Calculated results with some random noise added

Compound, Space group, System, Method, Remark, Result
3C-CSi, -, "diffusion of interstitial nickel, charge state 0", approximate r²SCAN, -, migration energy (Em) for three-dimensional transport 2.33 eV
monoclinic HfO2, P21/c, N on O's site next to Sn on Hf's site, approximate HSE, -, pair binding energy (positive = bound) for N_O[2+] + Sn_Hf[0] → (N_O-Sn_Hf)[2+] 0.08 eV
GaN, -, As_N-Zn_Ga, approximate HSE, As_N–Zn_Ga can rearrange into a lower defect, pair binding energy (positive = bound) for As_N[+] + Zn_Ga[−] → (As_N-Zn_Ga)[0] 1.61 eV
AlN, -, C_N-Li_Al, approximate HSE, C_N–Li_Al can rearrange into a lower defect, pair binding energy (positive = bound) for Fermi level at the conduction band minimum -1.63 eV
β-Ga2O3, C2/m, Cl_O-Zr_Ga, approximate HSE, -, pair binding energy (positive = bound) for neutral pair from neutral constituents -0.88 eV
sapphire (Al2O3), -, N_O-H_i, approximate HSE, -, pair binding energy (positive = bound) for N_O[+] + H_i[+] → (N_O-H_i)[2+] 0.25 eV
HfZrO4, Pc, "Al on Zr's site next to Ti on Hf's site, an ordered alloy", approximate HSE, the host may rearrange around Al_Zr–Ti_Hf(+2); the host may rearrange around Al_Zr(+1), pair binding energy (positive = bound) for Al_Zr[+] + Ti_Hf[+] → (Al_Zr-Ti_Hf)[2+] 0.07 eV
InP, -, P_In-Sn_In, approximate HSE, -, pair binding energy (positive = bound) for neutral pair from neutral constituents 0.41 eV
bixbyite O3Y2, -, Zr_Y-V_Y, approximate HSE, at or just beyond a band edge in HSE06, (2−/3−) level relative to the valence band maximum 5.58 eV
alpha-quartz O2Si, P3_221, F_O-Hf_Si, approximate HSE, the host may rearrange around F_O(0), pair binding energy (positive = bound) for neutral pair from neutral constituents 0.61 eV